Machine-learning estimates, not calculations

According to estimated r²SCAN+rVV10, Fm-3m TbTe(100) on I4_1/amd MoB(001) has an ideal work of separation of 1.9 J m-2.

At the estimated r²SCAN+rVV10 level, P6/mmm ThNi2(10-11) on R-3 MgTiO3(01-12) (remark: this method failed a lab check: work of separation) shows an ideal work of separation of 1.87 J m-2.